Estimated by a model fitted to DFT

formula & space group & system & theory & result \\
\hline
2H-MoS2 & P63/mmc & Sn at a Mo site beside Hf at a Mo site & estimated HSE06 & binding energy for E_F pinned at the conduction band's bottom -1.38 eV \\
HfZrO4 & Pc & B on Hf's site next to interstitial Cr, an ordered alloy & ML-estimated HSE06 & charge-conserving binding energy for B_Hf(-1) + Cr_i(+1) → B_Hf–Cr_i(0) 1.79 eV \\
4H-SiC & - & Be substituting for Si paired with substitutional Sb on the Si sublattice & ML-HSE06 & complex binding energy for total charge 0 0.61 eV \\
β-Ga2O3 & - & first-neighbour pair formed by one Ge atom in place of a host Ga atom and the Y-on-Ga substitution & ML-estimated HSE06 & neutral-state association energy 0.05 eV \\
wurtzite GaN & P63mc & La_Ga-Te_N complex & ML-HSE06 & stabilization energy of the pair in La_Ga(0) + Te_N(+2) → La_Ga–Te_N(+2) 0.33 eV \\
InGaZnO4 & P2/m & Ti on Ga's site next to a vacancy of Zn, an ordered alloy & estimated HSE06 & binding energy (positive if they attract) (Ti_Ga(+1) + v_Zn(+1) → Ti_Ga–v_Zn(+2)) -0.3 eV \\
monoclinic HfO2 & - & N_O-Fe_i pair & estimated HSE06 & complex binding energy for total charge +3 1.43 eV \\
silicon & - & Pd at a Si site paired with a Ni interstitial & ML-predicted HSE06 & stabilization energy of the pair in Pd_Si(-1) + Ni_i(0) → Pd_Si–Ni_i(-1) 0.53 eV \\